Q: What does ML-HSE06 + SOC give for Al0.625Ga0.375As/In0.3125Ga0.6875P on GaAs(001) (remark: this method failed a lab check)?
A: The hole barrier from the first layer into the second is 0.06 eV.

Task: estimate the ML-HSE06 + SOC result for the interface of SiGe (Ge fraction 0.46875) with SiGe (Ge fraction 0.875) on a (001) Si0.25Ge0.75 substrate (remark: this method failed a lab check).
Answer: hole barrier from the first layer into the second -0.30 eV